glassy SiTiOxNy (Si:Ti = 91:9, O:N = 94:6) by ML-r²SCAN (remark: a learned potential made the glass) → ΔEf -2.80 eV per atom
amorphous Si54Sc24Ta22 oxide by ML-r²SCAN (remark: a learned potential made the glass) → ΔEf -3.08 eV per atom
amorphous Al57Si37Sr6 oxynitride with 10% N by ML-r²SCAN (remark: a learned potential made the glass) → ΔEf -2.85 eV per atom
amorphous Si94Ta6 oxynitride with 12% N by ML-r²SCAN (remark: a learned potential made the glass) → ΔEf -2.63 eV per atom
amorphous Sb20Si15Se65 by ML-r2SCAN+D3 (remark: a learned potential made the glass) → ΔEf -0.29 eV per atom
a-Ge9As13Se35S43 (at.%) by ML-r2SCAN+D3 (remark: a learned potential made the glass) → ΔEf -0.05 eV per atom
amorphous Si54Ta24La14Ti8 oxide by ML-r²SCAN (remark: a learned potential made the glass) → ΔEf -3.05 eV per atom
amorphous Sc oxide by ML-r²SCAN (remark: a learned potential made the glass) → ΔEf -3.42 eV per atom
a-Al0.47Si0.27Y0.26O1.13N0.34 by ML-r²SCAN (remark: a learned potential made the glass) → ΔEf -2.78 eV per atom
a-Si0.93Sc0.07O1.63N0.22 by ML-r²SCAN (remark: a learned potential made the glass) → ΔEf -2.68 eV per atom
a-Ge23Si8Sb38Te20Se11 (at.%) by ML-r2SCAN+D3 (remark: a learned potential made the glass) → ΔEf 0.03 eV per atom
amorphous S83Mg17 oxynitride with 20% N by ML-r²SCAN (remark: a learned potential made the glass) → ΔEf -1.88 eV per atom
a-Ga17As35S48 (at.%) by ML-r2SCAN+D3 (remark: a learned potential made the glass) → ΔEf -0.26 eV per atom
a-(SiO2)0.742(La2O3)0.258 by ML-r²SCAN (remark: a learned potential made the glass) → ΔEf -3.28 eV per atom
a-SiO2–La2O3–Al2O3 (88.3 mol% SiO2, 9.5 mol% La2O3, 2.2 mol% Al2O3) by ML-r²SCAN (remark: a learned potential made the glass) → ΔEf -3.06 eV per atom
a-(Al2O3)0.274(SiO2)0.293(SrO)0.293(TiO2)0.14 by ML-r²SCAN (remark: a learned potential made the glass) → ΔEf -3.17 eV per atom
a-Ga48As8Se25S19 (at.%) by ML-r2SCAN+D3 (remark: a learned potential made the glass) → ΔEf -0.59 eV per atom
amorphous Ge25Ga14Se41Te20 by ML-r2SCAN+D3 (remark: a learned potential made the glass) → ΔEf -0.23 eV per atom
amorphous Ge18Se67S15 by ML-r2SCAN+D3 (remark: a learned potential made the glass) → ΔEf -0.07 eV per atom
amorphous Si52Sc41Ru7 oxynitride with 23% N by ML-r²SCAN (remark: a learned potential made the glass) → ΔEf -2.70 eV per atom
a-Si13As18S69 (at.%) by ML-r2SCAN+D3 (remark: a learned potential made the glass) → ΔEf -0.26 eV per atom
a-SiO2–La2O3–Y2O3–Sc2O3 (88.3 mol% SiO2, 6.1 mol% La2O3, 2.8 mol% Y2O3, 2.8 mol% Sc2O3) by ML-r²SCAN (remark: a learned potential made the glass) → ΔEf -3.08 eV per atom
a-Ga11Ge6Si19S64 (at.%) by ML-r2SCAN+D3 (remark: a learned potential made the glass) → ΔEf -0.56 eV per atom
a-(Al2O3)0.524(La2O3)0.417(SiO2)0.058 by ML-r²SCAN (remark: a learned potential made the glass) → ΔEf -3.38 eV per atom